LaRu2As2 in I4/mmm by ML-DFT-r2SCAN => highest lattice vibrational frequency 282 cm-1
delafossite CuCrO2 by ML-r2SCAN+U => highest lattice vibrational frequency 755 cm-1
AlNbMoO7 in #69 by ML-DFT-r2SCAN => highest lattice vibrational frequency 1023 cm-1
Zn3Ga2Cr12Se24 in #119 by ML-DFT-r2SCAN => highest lattice vibrational frequency 304 cm-1
Al2Tl2Mo3O10 in #123 by ML-DFT-r2SCAN => highest lattice vibrational frequency 914 cm-1
cubic VFeSb by ML-DFT-r2SCAN => highest lattice vibrational frequency 320 cm-1
Cu4Si3Ag2Se10 in #164 by ML-r2SCAN+rVV10 => highest lattice vibrational frequency 480 cm-1
KLaTe4 in #125 by ML-DFT-r2SCAN => highest lattice vibrational frequency 178 cm-1
CuMnBi4S8 in F-43m by ML-DFT-r2SCAN => highest lattice vibrational frequency 305 cm-1
RaCaBeSi2O7 in #4 by ML-DFT-r2SCAN => highest lattice vibrational frequency 1103 cm-1
KAgHfSeS2 in #63 by ML-DFT-r2SCAN => highest lattice vibrational frequency 315 cm-1
LiB5O2N4 in #115 by ML-DFT-r2SCAN => highest lattice vibrational frequency 1428 cm-1